At the ML-HSE06 level, Hf_i in hafnon (hafnium orthosilicate) (remark: further charges may be stable) shows a transition level above valence band (0/-1) of 6.30 eV. According to ML-r2SCAN with HSE06 band edges, H_i in Au2ScLaO4 in P-3m1, trigonal (remark: further charges may be stable) has a transition level above valence band (0/-1) of 2.13 eV. According to ML-HSE06, Mg_B in ZnB4As4Se in R3m, rhombohedral (remark: further charges may be stable) has a transition level above valence band (0/-1) of 0.10 eV. According to ML-HSE06, Cl_O in La3YO6 in R-3, rhombohedral (remark: further charges may be stable) has a transition level above valence band (0/-1) of 5.22 eV. At the ML-r2SCAN with HSE06 band edges level, Cl on O's site in Li6TaNbO8 in I4/mmm (remark: further charges may be stable) shows a transition level above valence band (0/-1) of 4.13 eV. According to ML-HSE06, Na_Zn in sodium zinc orthophosphate in P2_1/c, monoclinic (remark: further charges may be stable) has a transition level above valence band (0/-1) of 0.81 eV. At the ML-r2SCAN+rVV10 with HSE06 band edges level, H_i in Te2SeO7 in Pmn2_1, orthorhombic (remark: further charges may be stable) shows a transition level above valence band (0/-1) of 2.38 eV. At the ML-HSE06 level, F on O's site in Sc2(SeO3)2(SeO4) in P21/c (remark: further charges may be stable) shows a transition level above valence band (0/-1) of 3.41 eV. At the ML-r2SCAN with HSE06 band edges level, In_i in magnesium indate in P4_2/mbc, tetragonal (remark: further charges may be stable) shows a transition level above valence band (0/-1) of 3.65 eV. According to ML-DD-RSH-CAM, B_Si in Ti2Pt2SnSi in Pm, monoclinic (remark: further charges may be stable) has a transition level above valence band (0/-1) of 0.07 eV. According to ML-HSE06, Zr_Lu in BaLu2O4 in Cmcm, orthorhombic (remark: further charges may be stable) has a transition level above valence band (0/-1) of 4.64 eV. At the ML-r2SCAN with HSE06 band edges level, Li_Si in Be2SiSe4 in I-4, tetragonal (remark: further charges may be stable) shows a transition level above valence band (0/-1) of 0.69 eV. At the ML-r2SCAN with HSE06 band edges level, Pu vacancy in Na4Sc3PuS8 in R-3m (remark: further charges may be stable) shows a transition level above valence band (0/-1) of 0.62 eV. At the ML-r2SCAN with HSE06 band edges level, a vanadium dopant on a carbon site in C9H18N2O2 in P-1, triclinic (remark: further charges may be stable) shows a transition level above valence band (0/-1) of 4.69 eV. According to ML-DD-RSH-CAM, Mg_Sr in Sr6Y2Ga4O15 in C2, monoclinic (remark: further charges may be stable) has a transition level above valence band (0/-1) of 6.18 eV. According to ML-HSE06, Sm_Zr in zirconium oxide in P2_1/c, monoclinic (remark: further charges may be stable; 4f levels left out) has a transition level above valence band (0/-1) of 0.59 eV. According to ML-HSE06, Li_Cd in Cd2OSe in P-4m2, tetragonal (remark: further charges may be stable) has a transition level above valence band (0/-1) of 0.26 eV. At the ML-r2SCAN with HSE06 band edges level, a vanadium dopant on a silver site in Ag2NbO3I in Pnma, orthorhombic (remark: further charges may be stable) shows a transition level above valence band (0/-1) of 2.19 eV. According to ML-r2SCAN with HSE06 band edges, Si_V in gallium orthovanadate in Cmcm, orthorhombic (remark: further charges may be stable) has a transition level above valence band (0/-1) of 1.70 eV. According to ML-r2SCAN with HSE06 band edges, Ba_K in CuKGeS in Cc, monoclinic (remark: further charges may be stable) has a transition level above valence band (0/-1) of 1.47 eV. According to ML-HSE06, Na_Ca in Ca6RuO7(OH) in I4mm, tetragonal (remark: further charges may be stable) has a transition level above valence band (0/-1) of 0.62 eV. At the ML-HSE06 level, Mg on Sc's site in BaSc2Si3O10 in P21/m (remark: further charges may be stable) shows a transition level above valence band (0/-1) of 0.83 eV. According to ML-r2SCAN with HSE06 band edges, O vacancy in FrEu(CO3)2 in C2/c (remark: further charges may be stable) has a transition level above valence band (0/-1) of 2.84 eV. At the ML-r2SCAN with HSE06 band edges level, V_Li in Li10IClO12 in P4/nmm, tetragonal (remark: further charges may be stable) shows a transition level above valence band (0/-1) of 1.51 eV. At the ML-HSE06 level, Fe_Mg in Ag2MgGeO4 in I-4, tetragonal (remark: further charges may be stable) shows a transition level above valence band (0/-1) of 2.42 eV. According to ML-DD-RSH-CAM, F_S in Ca3Mn2Sb4S6 in C2/c, monoclinic (remark: further charges may be stable) has a transition level above valence band (0/-1) of 1.16 eV. At the ML-r2SCAN with HSE06 band edges level, Si on As's site in CdGa4As4S in R3m (remark: further charges may be stable) shows a transition level above valence band (0/-1) of 0.04 eV. According to ML-HSE06, Va_V in GdV3O9 in P2_1/m, monoclinic (remark: further charges may be stable) has a transition level above valence band (0/-1) of 2.12 eV. At the ML-r2SCAN with HSE06 band edges level, Si_Ti in ordered Hf0.5Ti0.5O2 in P-1, triclinic (remark: further charges may be stable) shows a transition level above valence band (0/-1) of 4.62 eV. According to ML-DD-RSH-CAM, Ag on Sr's site in SrIn2S4 in Fddd (remark: further charges may be stable) has a transition level above valence band (0/-1) of 1.18 eV. At the ML-r2SCAN with HSE06 band edges level, H_i in barium orthovanadate in R-3m, rhombohedral (remark: further charges may be stable) shows a transition level above valence band (0/-1) of 4.68 eV. At the ML-DD-RSH-CAM level, Si_N in zinc silicon nitride in Pna2_1, orthorhombic (remark: further charges may be stable) shows a transition level above valence band (0/-1) of 3.24 eV.